Surrogate-model predictions for real and hypothetical materials (not simulated directly)

crystal  symmetry  functional  unscreened plasma energy (minimum over polarisation directions) [eV]
In7Te  Cmmm  ML-r2SCAN  5.27